* Rb2Pt in P63/mmc: ML-r2SCAN meta-GGA (remark: without LO-TO splitting) maximum zone-center phonon frequency (no LO-TO splitting) 121 cm^-1
* CdBeSi2P4 in I-4, Li substitutional on Be (LiBe): ML-r2SCAN with HSE06 band edges (remark: further charges may be stable) acceptor ionization energy (-/0) 0.07 eV
* Zn2GeS4 in Pnma, interstitial S: ML-r2SCAN with HSE06 band edges (remark: further charges may be stable) (0/+) thermodynamic transition level above the valence band edge 0.78 eV
* O2H8N6MnS2 in P21/c: ML-r2SCAN+rVV10 CBM effective mass 5.6 m_0